1. Cd2SnSiP4 (space group I-4), Tm on Cd's site, in the growth that favours it most: ML-r2SCAN with HSE06 band edges (remark: further charges may be stable) defect formation energy with E_F halfway between the VBM and CBM 1.47 eV